Estimates, from a fitted model

Columns: ML-estimated formation energy [eV atom⁻¹]; ML-estimated thermal conductivity [W/(m K)]; ML-estimated Vickers hardness [GPa]
SnAs2 | -0.08 15.0 2.32
Sb1.22Bi0.75Se0.608S2.432 | -0.30 0.69 0.95
PO | -1.60 7.7 3.39
NaEuSe2 | -1.75 1.90 1.43
Cs2LiErBr6 | -2.16 0.479 0.66
K3PdF5 | -2.55 1.73 1.43
Fe(BiSe2)2 | -0.35 1.15 1.25
SrGeF6 (strontium hexafluorogermanate) | -3.33 2.54 2.42
Ir7Cu | 0.03 102 2.43
KGaBr4 (potassium tetrabromogallate) | -1.43 0.62 0.54
Ce2Ag2IrF12 | -2.85 0.95 3.04
Cs2NaBF6 | -3.19 0.91 1.66
Zr1.03Se1.25S0.75 | -1.61 6.0 2.02
BeGa2 | -0.01 55 5.7
Ti0.5C1.5O3 | -1.67 3.96 3.68
NaH2BrO3 | -0.74 1.02 1.02